Rough figures, taken from calculations and perturbed at random

approximate DFT-HSE06 run on 4H-SiC in P63mc, Ga on Si's site next to P on Si's site finished: binding energy (positive if they attract) (Fermi level at the valence band's top) = 0.47 eV
approximate DFT-HSE06 run on alpha-quartz silicon dioxide, potassium in an interstitial position neighboring substitutional carbon on the oxygen site (Kᵢ–C_{O}) (remark: C_O–K_i(+3) may not be converged; the host may rearrange around C_O–K_i(+3)) finished: binding energy (positive if they attract) (C_O(+2) + K_i(+1) → C_O–K_i(+3)) = -1.11 eV
approximate DFT-HSE06 run on zinc-blende GaAs in F-43m, Cu on Ga's site next to Te on As's site finished: transition level above valence band (0/-1) = 0.23 eV
approximate DFT-HSE06 run on wurtzite ZnO in P63mc, Cu on Zn's site next to Na on Zn's site (remark: a level of Na_Zn may be missing) finished: binding energy (positive if they attract) (between neutral defects) = 1.2 eV
approximate DFT-HSE06 run on elemental silicon (Si), lattice vacancy (v_{Si}) finished: transition level above valence band (+1/0) = 0.5 eV
approximate DFT-r2SCAN run on SnO in P4/nmm, Zn migration by the interstitial mechanism, tetragonal, charge 0 finished: migration barrier (within the (0 0 1) plane) = 0.46 eV
approximate DFT-HSE06 run on α-aluminium oxide in R-3c, substitutional gallium on the aluminum site neighboring substitutional carbon on the oxygen site (Ga_{Al}–C_{O}) (remark: C_O–Ga_Al(+4) may not be converged) finished: transition level above valence band (+4/+3) = 1.47 eV
approximate DFT-r2SCAN run on niobium metal (Nb), vacancy-assisted diffusion of substitutional titanium on niobium sites finished: migration barrier (in all three dimensions) = 0.52 eV
approximate DFT-HSE06 run on β-trisilicon tetranitride in P6₃/m, substitutional carbon on the nitrogen site neighboring substitutional boron on the silicon site (C_{N}–B_{Si}) finished: transition level above valence band (-1/-2) = 3.24 eV
approximate DFT-HSE06 run on germanium (Ge), fluorine in an interstitial position neighboring substitutional sulfur (Fᵢ–S_{Ge}) finished: binding energy (positive if they attract) (Fermi level at mid-gap) = 1.26 eV
approximate DFT-HSE06 run on h-BN in P63/mmc, Be on B's site next to Mg on B's site (remark: Be_B–Mg_B(+2) can rearrange into a lower defect; the host may rearrange around Be_B–Mg_B(+1)) finished: transition level above valence band (+2/+1) = -0.03 eV
approximate DFT-HSE06 run on ordered Hf₀.₅Zr₀.₅O₂ in Pc, substitutional nitrogen on the oxygen site neighboring substitutional lanthanum on the zirconium site (N_{O}–La_{Zr}), modeled as an ordered alloy (remark: La_Zr–N_O(+4) has rearranged away from the named sites; La_Zr–N_O(+4) may not be converged) finished: transition level above valence band (+4/+2) = 1.51 eV
approximate DFT-HSE06 run on bixbyite scandium(III) oxide, substitutional silicon on the scandium site neighboring substitutional nitrogen on the oxygen site (Si_{Sc}–N_{O}) finished: binding energy (positive if they attract) (Fermi level at the conduction band's bottom) = 0.79 eV
approximate DFT-r2SCAN run on ordered Si₀.₅Ge₀.₅ in F-43m, diffusion of interstitial beryllium, ordered zinc-blende, 2+ charge state finished: migration barrier (in all three dimensions) = 0.16 eV
approximate DFT-r2SCAN run on C in Fd-3m, B migration by the interstitial mechanism, diamond-cubic, charge -1, unpaired electrons: 2 finished: migration barrier (in all three dimensions) = 4.23 eV
approximate DFT-r2SCAN run on magnesia (MgO), diffusion of interstitial palladium, neutral charge state finished: migration barrier (in all three dimensions) = 0.47 eV
approximate DFT-HSE06 run on tungsten disulphide (WS₂) in P6₃/mmc, diffusion of interstitial argon, bulk 2H, neutral charge state (remark: r2SCAN's barrier changed by -0.38 eV from the smaller supercell to the larger, so it may not be converged in the cell's size) finished: migration barrier (within the (0 0 1) plane) = 1.89 eV
approximate DFT-HSE06 run on monoclinic zirconium oxide, substitutional yttrium on the zirconium site neighboring substitutional chlorine on the oxygen site (Y_{Zr}–Cl_{O}) finished: binding energy (positive if they attract) (Fermi level at mid-gap) = 0.61 eV
approximate DFT-HSE06 run on anatase (titania), substitutional niobium on the titanium site neighboring substitutional fluorine on the oxygen site (Nb_{Ti}–F_{O}) finished: binding energy (positive if they attract) (F_O(+1) + Nb_Ti(+1) → F_O–Nb_Ti(+2)) = -0.23 eV
approximate DFT-HSE06 run on Si2N2O in Cmc21, Al on Si's site next to O on N's site finished: transition level above valence band (+1/0) = -0.29 eV
approximate DFT-HSE06 run on cadmium(II) telluride (CdTe), substitutional chlorine on the tellurium site neighboring substitutional chlorine on the tellurium site (Cl_{Te}–Cl_{Te}) (remark: the host may rearrange around Cl_Te–Cl_Te(0)) finished: transition level above valence band (+2/0) = 1.15 eV
approximate DFT-HSE06 run on cubic yttrium(III) oxide, oxygen divacancy (v_{O}–v_{O}) finished: binding energy (positive if they attract) (between neutral defects) = 0.19 eV
approximate DFT-HSE06 run on monoclinic hafnium dioxide in P2₁/c, substitutional sulfur on the oxygen site neighboring substitutional fluorine on the oxygen site (S_{O}–F_{O}) (remark: F_O–S_O(+5) may not be converged; a level of F_O–S_O may be missing) finished: binding energy (positive if they attract) (F_O(+1) + S_O(+4) → F_O–S_O(+5)) = -0.47 eV
approximate DFT-HSE06 run on zircon-type ZrSiO₄, substitutional lanthanum on the zirconium site neighboring substitutional fluorine on the oxygen site (La_{Zr}–F_{O}) (remark: F_O–La_Zr(-2) has rearranged away from the named sites; the host may rearrange around F_O–La_Zr(-2); the host may rearrange around F_O(-1)) finished: binding energy (positive if they attract) (F_O(-1) + La_Zr(-1) → F_O–La_Zr(-2)) = 0.47 eV
approximate DFT-HSE06 run on zinc-blende InP in F-43m, C on P's site next to Zn on In's site finished: binding energy (positive if they attract) (Fermi level at the conduction band's bottom) = -0.93 eV
approximate DFT-r2SCAN run on SnO2 in P42/mnm, Zr migration by the vacancy mechanism, rutile, on Sn's site, paired with a vacancy of Sn, charge -4 finished: migration barrier (in all three dimensions) = 3.47 eV
approximate DFT-HSE06 run on wurtzite GaN in P63mc, Mn on Ga's site next to a vacancy of N finished: transition level above valence band (+2/+1) = 0.13 eV
approximate DFT-r2SCAN run on zinc(II) selenide (ZnSe), vacancy-assisted diffusion of substitutional sulfur on selenium sites, neutral charge state finished: migration barrier (in all three dimensions) = 2.72 eV
approximate DFT-r2SCAN run on ZnTe in F-43m, Ar migration by the interstitial mechanism, zinc-blende, charge 0 finished: migration barrier (in all three dimensions) = 1.02 eV
approximate DFT-r2SCAN run on lanthanum(III) oxide (La₂O₃) in P-3m1, diffusion of interstitial indium, hexagonal, 1+ charge state finished: migration barrier (within the (0 0 1) plane) = 0.8 eV
approximate DFT-HSE06 run on tetragonal germanium oxide, missing germanium atom neighboring substitutional antimony on the germanium site (v_{Ge}–Sb_{Ge}) (remark: the host may rearrange around Sb_Ge–v_Ge(0); the host may rearrange around v_Ge(-1); v_Ge can rearrange into a lower defect) finished: binding energy (positive if they attract) (Sb_Ge(+1) + v_Ge(-1) → Sb_Ge–v_Ge(0)) = 1.29 eV
approximate DFT-HSE06 run on hafnium orthosilicate (HfSiO₄) in I4₁/amd, substitutional titanium on the hafnium site neighboring substitutional nitrogen on the oxygen site (Ti_{Hf}–N_{O}) (remark: N_O–Ti_Hf(+4) may not be converged; the host may rearrange around N_O–Ti_Hf(+4)) finished: transition level above valence band (+4/+3) = 1.24 eV